amorphous Al62Si20Y18 oxide | an ML model of a learned potential | density: 3.24 g/cm³
amorphous Si73Ti27 oxide | an ML model of a learned potential | density: 2.48 g/cm³
melt-quenched amorphous Sr₀.₄₈Si₀.₂₈Ta₀.₂₄Ox | an ML model of a learned potential | density: 4.89 g/cm³
melt-quenched amorphous aluminum silicon lanthanum oxynitride (Al₀.₅₂Si₀.₄La₀.₀₈O₀.₉₇₈N₀.₄₈₂) | an ML model of a learned potential | density: 3.25 g/cm³